Machine-learning estimates for real and hypothetical materials (not simulated directly)

- MoRh<sub>3</sub> contact on AlN(0001): ML-r²SCAN interface energy 2.29 J/m²